Estimated by a model fitted to DFT

a film of CuSe2(001) on tetragonal YSi2(101) was studied in estimated r2SCAN+rVV10, where its W_sep equals 2.58 J/m2.